Task: estimate the ML-DFT-r2SCAN result for NbGaIn (Pmma).
Answer: lowest plasmon 15.4 eV

Q: What does ML-DFT-r2SCAN give for Ti2VSb (P42/mmc, tetragonal)?
A: The states at the Fermi level is 0.88 per eV per atom.